Surrogate-model predictions

zinc oxide (ZnO), complex of C substituting for O and Si substituting for Zn by ML-predicted DFT-HSE06 (remark: shallow levels aren't counted) => (2+/+) level's depth below the conduction band minimum 1.92 eV